{"compound": "HfS2", "space_group": "P63/mmc", "system": "Al on Hf's site", "method": "ML-DFT-HSE06", "remark": "further charges may be stable", "transition level above valence band (0/-1) [eV]": 0.30}
{"compound": "ordered Cd0.5Zn0.5Te", "space_group": "#122", "system": "Li substituting for Zn", "method": "ML-DFT-HSE06", "remark": "further charges may be stable", "transition level above valence band (0/-1) [eV]": 0.03}
{"compound": "Sb1 Si1 Te3", "space_group": "#148", "system": "F substituting for Te", "method": "ML-r2SCAN+rVV10 with HSE06 band edges", "remark": "further charges may be stable", "transition level above valence band (0/-1) [eV]": 0.50}
{"compound": "magnesium molybdate", "space_group": "#12", "system": "N substituting for O", "method": "ML-r2SCAN with HSE06 band edges", "remark": "further charges may be stable", "transition level above valence band (0/-1) [eV]": 1.97}
{"compound": "Ag2 Cd1 Ge1 S3 Se1", "space_group": "#8", "system": "Al substituting for Ge", "method": "ML-r2SCAN+rVV10 with HSE06 band edges", "remark": "further charges may be stable", "transition level above valence band (0/-1) [eV]": 0.08}
{"compound": "Ca2 Mg1 O3", "space_group": "#44", "system": "Sr substituting for Ca", "method": "ML-DFT-HSE06", "remark": "further charges may be stable", "transition level above valence band (0/-1) [eV]": 5.18}
{"compound": "ZnZrNb2O8", "space_group": "P2", "system": "Li on Zn's site", "method": "ML-DFT-HSE06", "remark": "further charges may be stable", "transition level above valence band (0/-1) [eV]": 0.72}
{"compound": "calcium indate", "space_group": "#227", "system": "Mg substituting for Ca", "method": "ML-DD-RSH-CAM", "remark": "further charges may be stable", "transition level above valence band (0/-1) [eV]": 5.36}
{"compound": "SnN", "space_group": "Cmc21", "system": "Sn vacancy", "method": "ML-r2SCAN+rVV10 with HSE06 band edges", "remark": "further charges may be stable", "transition level above valence band (0/-1) [eV]": 0.75}
{"compound": "aluminum nitride", "space_group": "#186", "system": "Al vacancy defect", "method": "ML-DFT-r2SCAN", "remark": "further charges may be stable", "transition level above valence band (0/-1) [eV]": 1.75}
{"compound": "C2 Ca1 O6 Pb1", "space_group": "#148", "system": "O self-interstitial", "method": "ML-r2SCAN with HSE06 band edges", "remark": "further charges may be stable", "transition level above valence band (0/-1) [eV]": 1.70}
{"compound": "Sr4In2SiAg2Se6", "space_group": "I-42d", "system": "Th on Ag's site", "method": "ML-DFT-HSE06", "remark": "further charges may be stable", "transition level above valence band (0/-1) [eV]": 1.47}
{"compound": "O15 Pd5 Sr6", "space_group": "#5", "system": "H interstitial", "method": "ML-DFT-HSE06", "remark": "further charges may be stable", "transition level above valence band (0/-1) [eV]": 2.00}
{"compound": "BaCaTe4", "space_group": "P4/nbm", "system": "Sb on Te's site", "method": "ML-r2SCAN+rVV10 with HSE06 band edges", "remark": "further charges may be stable", "transition level above valence band (0/-1) [eV]": 0.03}
{"compound": "As4 Si1 Te8", "space_group": "#216", "system": "As self-interstitial", "method": "ML-r2SCAN with HSE06 band edges", "remark": "further charges may be stable", "transition level above valence band (0/-1) [eV]": 0.56}
{"compound": "Rb4Th2(P2Se6)3", "space_group": "P-1", "system": "N on Se's site", "method": "ML-DFT-HSE06", "remark": "further charges may be stable", "transition level above valence band (0/-1) [eV]": 0.59}
{"compound": "Ag1 Cd1 Rh1 Se3", "space_group": "#8", "system": "Cd-on-Rh antisite defect", "method": "ML-DFT-HSE06", "remark": "further charges may be stable", "transition level above valence band (0/-1) [eV]": 0.11}
{"compound": "O4 Pb1 Zr1", "space_group": "#88", "system": "Zr-on-Pb antisite defect", "method": "ML-DFT-HSE06", "remark": "further charges may be stable", "transition level above valence band (0/-1) [eV]": 3.16}
{"compound": "potassium hexafluoroaluminate", "space_group": "#33", "system": "F vacancy defect", "method": "ML-r2SCAN with HSE06 band edges", "remark": "further charges may be stable", "transition level above valence band (0/-1) [eV]": 8.25}
{"compound": "Fe1 In2 Te4", "space_group": "#31", "system": "Fe-on-In antisite defect", "method": "ML-r2SCAN with HSE06 band edges", "remark": "further charges may be stable", "transition level above valence band (0/-1) [eV]": 0.70}
{"compound": "K2TeF6", "space_group": "P-3m1", "system": "K vacancy", "method": "ML-r2SCAN with HSE06 band edges", "remark": "further charges may be stable", "transition level above valence band (0/-1) [eV]": 1.46}
{"compound": "Ca2 O6 Sb1 Y1", "space_group": "#14", "system": "Mo substituting for Ca", "method": "ML-DD-RSH-CAM", "remark": "further charges may be stable", "transition level above valence band (0/-1) [eV]": 6.26}
{"compound": "CaNb2O6", "space_group": "P-31m", "system": "N on O's site", "method": "ML-r2SCAN with HSE06 band edges", "remark": "further charges may be stable", "transition level above valence band (0/-1) [eV]": 2.03}
{"compound": "ZnSiAs2", "space_group": "I-42d", "system": "Al on Si's site", "method": "ML-r2SCAN with HSE06 band edges", "remark": "further charges may be stable", "transition level above valence band (0/-1) [eV]": 0.03}
{"compound": "Y3CuGeS7", "space_group": "P63", "system": "N on Ge's site", "method": "ML-DFT-HSE06", "remark": "further charges may be stable", "transition level above valence band (0/-1) [eV]": 1.51}
{"compound": "Hf1 O16 Sn7", "space_group": "#71", "system": "Hf vacancy defect", "method": "ML-DFT-HSE06", "remark": "further charges may be stable", "transition level above valence band (0/-1) [eV]": 1.84}
{"compound": "Li8 Mg6 O18 W3", "space_group": "#8", "system": "N substituting for O", "method": "ML-r2SCAN with HSE06 band edges", "remark": "further charges may be stable", "transition level above valence band (0/-1) [eV]": 0.83}
{"compound": "Ga4SiO8", "space_group": "C2/m", "system": "Mg on Ga's site", "method": "ML-DD-RSH-CAM", "remark": "further charges may be stable", "transition level above valence band (0/-1) [eV]": 2.11}
{"compound": "Mg1 Se2", "space_group": "#205", "system": "N substituting for Se", "method": "ML-r2SCAN with HSE06 band edges", "remark": "further charges may be stable", "transition level above valence band (0/-1) [eV]": 0.57}
{"compound": "Cs1 Cu2 P1 S4", "space_group": "#31", "system": "S-on-Cs antisite defect", "method": "ML-DFT-HSE06", "remark": "further charges may be stable", "transition level above valence band (0/-1) [eV]": 0.70}
{"compound": "C15H18N2O2", "space_group": "#1", "system": "H vacancy defect", "method": "ML-r2SCAN with HSE06 band edges", "remark": "further charges may be stable", "transition level above valence band (0/-1) [eV]": 3.01}
{"compound": "ordered Mg0.25Hg0.5Cd0.25Se", "space_group": "#121", "system": "Zn substituting for Hg", "method": "ML-DFT-HSE06", "remark": "further charges may be stable", "transition level above valence band (0/-1) [eV]": 1.77}